# Estimates from a network trained on simulations for possibly hypothetical materials (not calculations)

BaLu2As2Se [Pmmn] by ML-r²SCAN+rVV10 => bulk modulus 65 GPa
Y8PSe3S4 [I-42m, no. 121] by ML-r²SCAN+rVV10 => bulk modulus 92 GPa
C10H10N4O6 [Fdd2, no. 43] by ML-r²SCAN+rVV10 => bulk modulus 19 GPa
Si3Ge20 [R3m, no. 160] by ML-r2SCAN => bulk modulus 74 GPa